Properties predicted by machine learning for possibly hypothetical materials.

Crystal & Symmetry & System & Functional & Remark & Result \\
\hline
NiSiO$_{3}$ & Pna2$_{1}$, no. 33 & - & ML-r2SCAN+U & - & m$_{e}$* 29 m_e \\
AlSc$_{3}$Ba$_{3}$ & C2/m, no. 12 & - & ML-r2SCAN & - & formation energy per atom 0.04 eV atom⁻¹ \\
a-Se$_{0.57}$Ge$_{0.23}$Sb$_{0.2}$ & - & - & ML-r2SCAN+rVV10 & a learned potential made the glass & energy of formation -0.16 eV atom⁻¹ \\
BeLuTlF$_{6}$(001) surface & Cm, no. 8 & from the bulk band edges & ML-r2SCAN & - & ionisation energy 7.28 eV \\
Ni$_{5}$Cu$_{3}$CoZn$_{2}$ & Fmm2, no. 42 & - & ML-r2SCAN & - & modulus of elasticity in shear 69 GPa \\
VNiS$_{2}$ & P6$_{3}$/mmc, no. 194 & - & ML-r2SCAN & - & modulus of elasticity in shear 71 GPa \\
Sr9Ca17CdO27 & R3m & - & ML-r2SCAN & - & ε$_{∞}$ 3.52 \\
Zr-B metallic glass (10 at.% B, balance Zr) & - & - & ML-r2SCAN & a learned potential made the glass & ρ 6.40 g/cm3 \\
TiNiTe$_{3}$ & Cm, no. 8 & - & ML-r2SCAN+rVV10 & - & estimated band gap 0.00 eV \\
V$_{2}$Ca$_{2}$O$_{7}$ & C2/m, no. 12 & Mo replacing vanadium & ML-HSE06 & further charges may be stable & transition level ε(0/-) measured from the VBM 4.38 eV \\
MgSc$_{2}$Si$_{2}$(201) surface & P4/mbm, no. 127 & - & ML-r2SCAN & - & work function φ 4.04 eV \\
Cr$_{4}$ZrHf & F$\bar{4}$3m, no. 216 & - & ML-r2SCAN & - & modulus of elasticity in shear 67 GPa \\
CuLaSrSe$_{3}$(100) surface & Pnma, no. 62 & - & ML-r2SCAN+rVV10 & - & surface formation energy 0.74 J/m2 \\
PbZn$_{2}$O$_{3}$(132) surface & Imm2, no. 44 & - & ML-r2SCAN & - & surface formation energy 0.67 J/m2 \\
FeSeO$_{4}$·H$_{2}$O & C2/c, no. 15 & at 300 K & ML-r2SCAN+U & - & lattice thermal conductivity without isotope scattering 2.41 W/(m K) \\
W5Si3 on Si(110), with segregated Sc & - & - & ML-r2SCAN with HSE06 band edges & this method failed a lab check & electron barrier height 0.36 eV \\